Machine-learning estimates for materials that may not exist.

Crystal; Space group; Case; Method; Remark; Result
Ra2PaAmO6; No. 225; Am(i) defect; ML-r2SCAN with HSE06 band edges; further charges may be stable; E(+1/0) - E_VBM 2.4 eV
CaSn(BO3)2; R-3; (10-14) surface; ML-RPBE; -; RPBE adsorption energy of N 2.8 eV
orthorhombic Ag2SiO3(010)/cubic GeTe(100) interface; -; -; ML-r2SCAN+rVV10 with HSE06 band edges; -; valence-band offset (Ag2SiO3 minus GeTe) -1.8 eV
(10-14) Pd2NiAg surface; No. 166; -; ML-r2SCAN+rVV10; -; E_surf 1.7 J m⁻²
(0001) Nb7Pt6 surface; No. 166; -; ML-RPBE; -; RPBE adsorption energy of O -1.7 eV
Rb3Co3Si2Te10; No. 164; -; ML-DFT-r2SCAN; without LO-TO splitting; highest optical phonon frequency at Γ 407 cm⁻¹
amorphous Hf55Si38Al7 oxide; -; -; ML-r2SCAN with HSE06's shift; "a learned potential made the glass; this method failed a lab check"; predicted Tauc optical gap 5.9 eV
Hf2Cu on AlN(0001); -; -; ML-DFT-r2SCAN; -; interface energy per unit area 1.6 J m⁻²
RbSc2SnO2; No. 5; -; ML-DFT-HSE06; -; predicted bandgap energy 0.0 eV
YHfCdSe5; No. 36; -; ML-DFT-HSE06; -; predicted bandgap energy 0.0 eV
Cu3TaTe2S2; Cmm2; -; ML-HSEsol; -; low-frequency dielectric constant 7
Rb2LiYCl6; Fm-3m; -; ML-r2SCAN+rVV10; -; predicted bandgap energy 5.5 eV